Surrogate-model predictions

{"formula": "GaAs", "case": "scandium-manganese pair (Sc_Ga–Mn_i)", "xc": "ML-HSE06", "remark": "shallow levels aren't counted", "transition level ε(+/0) measured down from the CBM [eV]": 0.46}